Bi2TeS2 (R-3m, rhombohedral), T/K = 300
functional: ML-r2SCAN+rVV10
lattice thermal conductivity κl in the absence of isotopic disorder: 1.84 W m⁻¹ K⁻¹

Ni2BaS4 (P21/m, monoclinic)
functional: ML-r2SCAN
isotopically pure average lattice thermal conductivity at 300 K (r2SCAN, BTE): 4.4 W m⁻¹ K⁻¹

cubic spinel zinc aluminum sulfide, T/K = 300
functional: ML-r2SCAN
lattice thermal conductivity κl in the absence of isotopic disorder: 12.3 W m⁻¹ K⁻¹

arsenopyrite-type FeAsTe, T/K = 300
functional: ML-r2SCAN+rVV10
lattice thermal conductivity κl in the absence of isotopic disorder: 21.2 W m⁻¹ K⁻¹